Rough figures, taken from calculations and perturbed at random

compound; system; theory; association energy for Al_Ga(0) + Be_Ga(+1) → Al_Ga–Be_Ga(+1) [eV]
β-Ga2O3; one Al atom in place of a host Ga atom in the first coordination shell of the Be_Ga substitutional defect; approximate HSE06; -0.27